Approximate values from a learned model for materials that may not exist (not calculations)

When non-crystalline Si<sub>0.81</sub>Al<sub>0.1</sub>Ti<sub>0.09</sub>O<sub>1.42</sub>N<sub>0.35</sub> is calculated with an ML model of a learned potential, the mass per unit volume is 2.5 g/cm3.
When amorphous Ge16Si24Te44Se16 is calculated with an ML model of a learned potential, the mass per unit volume is 4.3 g/cm3.
We ran an ML model of a learned potential on non-crystalline Ge<sub>26</sub>As<sub>11</sub>Sb<sub>7</sub>Se<sub>56</sub> (at.%) and found that its mass per unit volume is 4.5 g/cm3.
When non-crystalline Si<sub>0.43</sub>Mg<sub>0.41</sub>Y<sub>0.16</sub>O<sub>0.82</sub>N<sub>0.46</sub> is calculated with an ML model of a learned potential, the mass per unit volume is 3.3 g/cm3.
When non-crystalline Ge<sub>33</sub>As<sub>20</sub>S<sub>47</sub> (at.%) is calculated with an ML model of a learned potential, the mass per unit volume is 3.4 g/cm3.
When amorphous Si72Sc28 oxynitride with 19% N is calculated with an ML model of a learned potential, the mass per unit volume is 2.8 g/cm3.
When non-crystalline SiO<sub>2</sub>–Y<sub>2</sub>O<sub>3</sub>–Sc<sub>2</sub>O<sub>3</sub>–TiO<sub>2</sub> (68.8 mol% SiO<sub>2</sub>, 15 mol% Y<sub>2</sub>O<sub>3</sub>, 10 mol% Sc<sub>2</sub>O<sub>3</sub>, 6.2 mol% TiO<sub>2</sub>) is calculated with an ML model of a learned potential, the mass per unit volume is 3.2 g/cm3.
When non-crystalline Si<sub>0.66</sub>Ta<sub>0.27</sub>La<sub>0.07</sub>O<sub>1.55</sub>N<sub>0.36</sub> is calculated with an ML model of a learned potential, the mass per unit volume is 4.2 g/cm3.
When non-crystalline Ge<sub>10</sub>Si<sub>13</sub>Se<sub>35</sub>S<sub>42</sub> (at.%) is calculated with an ML model of a learned potential, the mass per unit volume is 2.7 g/cm3.
When non-crystalline Ga<sub>13</sub>Si<sub>22</sub>Te<sub>7</sub>S<sub>58</sub> (at.%) is calculated with an ML model of a learned potential, the mass per unit volume is 2.4 g/cm3.
When non-crystalline Ge<sub>24</sub>Te<sub>76</sub> (at.%) is calculated with an ML model of a learned potential, the mass per unit volume is 5.3 g/cm3.
When non-crystalline Ga<sub>29</sub>Al<sub>6</sub>As<sub>16</sub>S<sub>49</sub> (at.%) is calculated with an ML model of a learned potential, the mass per unit volume is 3.4 g/cm3.